Predictions of a model fitted to DFT (not simulated directly)

Within ML-r²SCAN, the (301) Y$_{2}$MgCd$_{3}$GeO$_{9}$ surface [P2$_{1}$, No. 4] (from the bulk band edges) is found to have an IP of 6.20 eV.
Within ML-r²SCAN, a (021)-oriented surface of strontium calcium cadmium phosphide (SrCaCdP$_{2}$) [Cmc2$_{1}$, No. 36] (from the bulk band edges) is found to have an IP of 3.17 eV.
Within ML-HSE06, a (100)-oriented surface of cesium thallium indium fluoride (Cs$_{2}$TlInF$_{6}$) [Fm$\bar{3}$m, No. 225] (from the bulk band edges) is found to have an IP of 6.00 eV.
The (100) surface of Ba2Se2 [Pbam] (from the bulk band edges) was studied in ML-r2SCAN+rVV10, where its IP equals 4.73 eV.
A (010)-oriented surface of cesium gadolinium iodide (CsGdI$_{4}$) [Pbcm, No. 57] (from the bulk band edges) was studied in ML-r²SCAN, where its IP equals 5.70 eV.
Within ML-r2SCAN+rVV10, the (101) surface of Sr3In2As4 [Pnnm] (from the bulk band edges) is found to have an IP of 3.42 eV.
Within ML-r2SCAN+U, a (1$\bar{3}$2)-oriented surface of rhodium hafnium oxide (RhHf$_{7}$O$_{16}$) [P1, No. 1] (from the bulk band edges) is found to have an IP of 6.18 eV.
Within ML-r2SCAN+U, a (110)-oriented surface of barium magnesium nickel fluoride (BaMg$_{2}$NiF$_{8}$) [Cmmm, No. 65] (from the bulk band edges) is found to have an IP of 7.36 eV.